Calculated results with some random noise added

Crystal; Case; Functional; Remark; Transition level below conduction band (+4/+2) [eV]
wurtzite zinc monoxide; complex of Zn-site Cu and O-site S (Cu_{Zn}–S_{O}); approximate HSE06; "Cu_Zn–S_O(+4) may not be converged; Cu_Zn–S_O can rearrange into a lower defect"; 2.63